Surrogate-model predictions

Calculations on body-centered cubic vanadium(110) grown on hexagonal indium nitride (11-20) with surrogate r²SCAN+rVV10 (remark: this method failed a lab check: work of separation) yield a work of separation of 4.3 J/m². With surrogate r²SCAN+rVV10, we obtain for hafnium oxide (−111) (baddeleyite structure) covered by silver(111) (remark: this method failed a lab check: a work of adhesion's change between two substrates) a work of separation of 0.8 J/m². Calculations on AlB2-type ytterbium disilicide (10-11) grown on tetragonal niobium arsenide (101) with surrogate r²SCAN+rVV10 yield a work of separation of 2.2 J/m². Calculations on A15 tungsten(100) grown on tetragonal dinickel boride (101) with surrogate r²SCAN+rVV10 yield a work of separation of 5.4 J/m². With surrogate r²SCAN+rVV10, we obtain for rhombohedral nickel(II) sulfide (11-20) grown on hexagonal niobium nitride (10-11) a work of separation of 2.8 J/m². With surrogate r²SCAN+rVV10, we obtain for B1 lutetium nitride (100) grown on trigonal BaMg2Sb2(0001) a work of separation of 1 J/m². Calculations on orthorhombic BaPd(010) grown on half-Heusler YNiSb(100) with surrogate r²SCAN+rVV10 (remark: this method failed a lab check: work of separation) yield a work of separation of 1.4 J/m². With surrogate r²SCAN+rVV10, we obtain for niobium monoboride (111) (CrB structure) covered by osmium(0001) (remark: this method has passed no lab check, and failed one on pairs that react) a work of separation of 5.3 J/m². Calculations on Pnma Sr2Ge(100) on P63mc BeO(0001)A with surrogate r²SCAN+rVV10 yield a work of separation of 1.3 J/m². Calculations on pyrochlore bismuth iridate (100) grown on cubic rubidium hexachloroplumbate (100) with surrogate r²SCAN+rVV10 (remark: this method failed a lab check: work of separation) yield a work of separation of 0.8 J/m². With surrogate r²SCAN+rVV10, we obtain for cubic iron(111) grown on tetragonal Ta2Se(001) a work of separation of 1.6 J/m². Calculations on I4/mmm Pa(110) on Pm-3m VTc(111) with surrogate r²SCAN+rVV10 yield a work of separation of 5 J/m². With surrogate r²SCAN+rVV10, we obtain for P-3m1 CaO2H2(0001) on P63mc CdSe(10-10) a work of separation of 0.3 J/m². Calculations on Pm-3m LuMg(110) on Pnma TiSi(001) with surrogate r²SCAN+rVV10 yield a work of separation of 2.5 J/m². With surrogate r²SCAN+rVV10, we obtain for hexagonal strontium(0001) grown on B32 LiGa(110) a work of separation of 1.3 J/m². Calculations on Im-3m Na(111) on Pm-3n V3Sb(100) with surrogate r²SCAN+rVV10 yield a work of separation of 1.1 J/m². With surrogate r²SCAN+rVV10, we obtain for cubic LaRu2(100) grown on cubic dititanium carbide (100) a work of separation of 3.6 J/m². Calculations on N-terminated tantalum nitride (0001) (tungsten carbide structure) covered by magnesium(0001) with surrogate r²SCAN+rVV10 (remark: this method has passed no lab check, and failed one on pairs that react) yield a work of separation of 4.4 J/m². Calculations on delafossite PtCoO2(0001) grown on face-centered cubic aluminum(100) with surrogate r²SCAN+rVV10 yield a work of separation of 6.5 J/m². With surrogate r²SCAN+rVV10, we obtain for hexagonal Ti2AlC(0001) grown on cubic Laves phase YRh2(100) a work of separation of 4.2 J/m². With surrogate r²SCAN+rVV10, we obtain for body-centered cubic vanadium(110) grown on body-centered cubic tungsten(100) a work of separation of 5.5 J/m². Calculations on tetragonal Nb3B2(100) grown on B2 LiTl(100) with surrogate r²SCAN+rVV10 yield a work of separation of 2.1 J/m². Calculations on scheelite-type CaZnF4(112) grown on rhombohedral Bi2GeTe4(0001) with surrogate r²SCAN+rVV10 yield a work of separation of 0.3 J/m². With surrogate r²SCAN+rVV10, we obtain for Pm-3n Mo3Si(111) on I4/mmm Sr4As2O(001) (remark: this method failed a lab check: work of separation) a work of separation of 1.6 J/m².